Output of a DFT surrogate.

We ran ML-r²SCAN with HSE06's shift on a-Ge29As51Te13Se7 (remark: a learned potential made the glass; this method failed a lab check) and found that its estimated Tauc gap is 0.58 eV.